Machine-learning estimates, not calculations

estimated r2SCAN+rVV10 gives cubic AuZn (111) on top of tetragonal MnGa (001) a W_sep of 2.99 J m⁻².
estimated r2SCAN+rVV10 gives pyrite-type PdAs2 (100) on top of hcp Lu (10-11) a W_sep of 3.37 J m⁻².
estimated r2SCAN+rVV10 gives cubic PtSn2 (111) on top of rhombohedral Ba2PCl (01-12) (remark: this method failed a lab check: work of separation) a W_sep of 0.81 J m⁻².
estimated r2SCAN+rVV10 gives orthorhombic Pd3Te2 (110) on top of monoclinic HfO2 (10-1) (remark: this method failed a lab check: work of separation) a W_sep of 0.74 J m⁻².
estimated r2SCAN+rVV10 predicts that cubic ZrN (100) on top of cubic RbH (100) (remark: this method failed a lab check: work of separation) has a W_sep of 0.74 J m⁻².
estimated r2SCAN+rVV10 predicts that c-BN (100) on top of orthorhombic MgSiN2 (010) has a W_sep of 4.61 J m⁻².
estimated r2SCAN+rVV10 predicts that ZrSi2-type HfGe2 (001) on top of CdSb-type ZnAs (100) (remark: this method failed a lab check: work of separation) has a W_sep of 1.1 J m⁻².
estimated r2SCAN+rVV10 predicts that WC-type ZrTe (11-20) on top of tetragonal Tb2O2Te (101) (remark: this method failed a lab check: work of separation) has a W_sep of 1.4 J m⁻².
estimated r2SCAN+rVV10 gives rock-salt NdTe (100) on top of cubic PbS (100) (remark: this method failed a lab check: work of separation) a W_sep of 0.73 J m⁻².
estimated r2SCAN+rVV10 gives cubic Mo3Ga (110) on top of cubic GaAs (110) (remark: this method failed a lab check: work of separation) a W_sep of 2.66 J m⁻².
estimated r2SCAN+rVV10 gives I4/mcm Mo2B(101) on P63/mmc NiSb(10-10) a W_sep of 2.77 J m⁻².
estimated r2SCAN+rVV10 gives Na(110) on NaF(001) (rock salt structure) (remark: this method failed a lab check: a work of adhesion's change between two substrates) a W_sep of 0.22 J m⁻².
estimated r2SCAN+rVV10 gives cubic FeNi3 (111) on top of C40 NbGe2 (0001) a W_sep of 3.86 J m⁻².
estimated r2SCAN+rVV10 predicts that tetragonal FePt (101) on top of tetragonal TaAs (001) has a W_sep of 4.81 J m⁻².
estimated r2SCAN+rVV10 gives P63/mcm Zr5Si3(10-10) on Fm-3m TbAs(100) a W_sep of 2.28 J m⁻².
estimated r2SCAN+rVV10 gives R-3m GeSb2Te4(0001) on P21/m HfSe3(001) a W_sep of 0.3 J m⁻².